Values estimated by a neural network for known or invented materials (not simulated directly):

Task: estimate the ML-r2SCANh result for a neutral Se vacancy (V_Se) in CsAsSe (P-1, No. 2) (Se-rich).
Answer: defect formation energy 1.30 eV

Task: estimate the ML-r2SCAN+rVV10 result for a neutral Sb vacancy (V_Sb) in SbPSe3 (Pnma, No. 62) (Sb-rich).
Answer: defect formation energy 1.27 eV

Q: What does ML-r2SCAN meta-GGA give for a neutral Y vacancy (V_Y) in Y10Si8O3 (P6/mmm, No. 191) (Y-rich)?
A: The defect formation energy is 2.36 eV.

Q: What does ML-r2SCAN meta-GGA give for a neutral Te vacancy (V_Te) in Sc3SnTe2 (C2/m, No. 12) (Te-rich)?
A: The defect formation energy is 3.91 eV.

Q: What does ML-r2SCAN meta-GGA give for a neutral O vacancy (V_O) in MgZn7O8 (F-43m, No. 216) (O-rich)?
A: The defect formation energy is 4.21 eV.

Q: What does ML-r2SCAN meta-GGA give for a neutral Ti vacancy (V_Ti) in TiNb8 (C2/m, No. 12) (Ti-rich)?
A: The defect formation energy is 2.63 eV.

Task: estimate the ML-r2SCAN meta-GGA result for a neutral N vacancy (V_N) in ZrTi2InN (P4/mmm, No. 123) (N-rich).
Answer: defect formation energy 4.22 eV

Q: What does ML-r2SCAN+rVV10 give for a neutral Te vacancy (V_Te) in Sc2TeSe2 (R-3m, No. 166) (Te-rich)?
A: The defect formation energy is 3.36 eV.

Task: estimate the ML-r2SCAN+U result for a neutral P vacancy (V_P) in Fe2AlP3O12 (P6_3/m, No. 176) (P-rich).
Answer: defect formation energy 12.27 eV

Task: estimate the ML-r2SCAN+rVV10 result for a neutral I vacancy (V_I) in C10H9IO2S (C2, No. 5) (I-rich).
Answer: defect formation energy 1.79 eV

Task: estimate the ML-r2SCAN meta-GGA result for a neutral Sb vacancy (V_Sb) in Au3SbS3 (R3c, No. 161) (Sb-rich).
Answer: defect formation energy 2.21 eV

Q: What does ML-r2SCAN meta-GGA give for a neutral Si vacancy in La5Si3 (P63/mcm) (Si-rich)?
A: The defect formation energy is 2.55 eV.

Q: What does ML-r2SCAN meta-GGA give for a neutral N vacancy (Vac_N) in Ti3VN2 (R3m, No. 160) (N-rich)?
A: The defect formation energy is 4.05 eV.

Q: What does ML-r2SCAN meta-GGA give for a neutral N vacancy (V_N) in Sr3Al2N4 (C2/c, No. 15) (N-rich)?
A: The defect formation energy is 4.28 eV.

Task: estimate the ML-HSE06 hybrid DFT result for a neutral Te vacancy (V_Te) in CdAl2Te4 (I-4, No. 82) (Te-rich).
Answer: defect formation energy 2.75 eV

Task: estimate the ML-r2SCAN meta-GGA result for a neutral O vacancy (V_O) in calcium metaniobate (CaNb2O6) (P2_1/c, No. 14) (O-rich).
Answer: defect formation energy 5.97 eV